{"formula": "Li₂CN₂", "sg": "I4/mmm, #139", "xc": "ML-r2SCAN", "hole polaron effective mass [m_e]": 5}
{"formula": "LaPO₃", "sg": "Pna2₁, #33", "xc": "ML-r2SCAN", "hole polaron effective mass [m_e]": 5}
{"formula": "SrMg₃O₄ (strontium magnesium oxide)", "sg": "Pmmm, #47", "xc": "ML-r2SCAN", "hole polaron effective mass [m_e]": 5}
{"formula": "NaRhO₂ (sodium rhodium oxide)", "sg": "Pm, #6", "xc": "ML-r2SCAN", "hole polaron effective mass [m_e]": 5}